Machine-learning estimates (not first-principles results)

Task: estimate the ML-r²SCAN result for Sc3Ga3Sb2N4 (I4/mcm).
Answer: free-carrier plasma frequency 2.48 eV

Task: estimate the ML-r2SCAN and r2SCAN+rVV10 result for Cs4K2Ba8NiO12 (P2/m).
Answer: static relative permittivity 23.2

Task: estimate the ML-r²SCAN result for amorphous SiO2/HfO2 with a mixed-oxide dipole layer (75% Po, 25% Lu) (remark: a learned potential made the glass; this method failed a lab check; the HfO2 is largely crystalline).
Answer: shift in threshold voltage -0.772 V

Task: estimate the ML-r2SCAN+rVV10 with HSE06 band edges result for Ir(001) on ScN(001) (rock salt structure).
Answer: electron barrier height 0.06 eV

Q: What does ML-r²SCAN give for ZrC on top of Ga2AsSb (001)?
A: The areal energy density of the interface is 0.46 J m⁻².

Task: estimate the ML-r²SCAN result for AuAgAl (R-3m).
Answer: ΔH_f -0.21 eV per atom

Task: estimate the ML-r²SCAN result for orthorhombic LaInS (#29).
Answer: ΔH_f -1.55 eV per atom

Q: What does ML-GW (G₀W₀@r2SCAN) give for tetragonal Na2Li2Mn2P2S (#107)?
A: The predicted band-gap energy is 1.67 eV.

Task: estimate the ML-r2SCAN+rVV10 result for tetragonal ordered Mg0.8Cd0.2S (#87).
Answer: bulk modulus K 84 GPa

Task: estimate the ML-r2SCAN+rVV10 result for orthorhombic Nb2Cu6Te4Se3S (#46) (300 K).
Answer: lattice thermal conductivity κ_l in the absence of isotopic disorder 4.0 W m-1 K-1

Task: estimate the ML-r2SCAN and r2SCAN+rVV10 result for cubic (NO)(PF6) (#199).
Answer: high-frequency dielectric constant 2.11

Task: estimate the ML-DD-RSH-CAM result for Al on In's site in Cu2InGaS4 (I-4) (remark: further charges may be stable).
Answer: ε(0/+) − E_v 0.18 eV

Q: What does ML-r²SCAN give for amorphous Ni80B8Fe5C7 (remark: a learned potential made the glass)?
A: The ΔE_form is 0.09 eV per atom.

Task: estimate the ML-r2SCAN+rVV10 with HSE06 band edges result for cubic Lu2Ti2O7 (100) on orthorhombic Ba2ZnSb2 (010), fit 2.
Answer: valence band offset ΔE_v (positive if lower in Ba2ZnSb2) -3.62 eV

Task: estimate the ML-r2SCAN+rVV10 result for monoclinic Cu3AsTe4 (#8).
Answer: shear elastic modulus 20.6 GPa

Q: What does ML-r2SCAN+rVV10 give for orthorhombic NiSO4 (#62)?
A: The bulk modulus K is 93 GPa.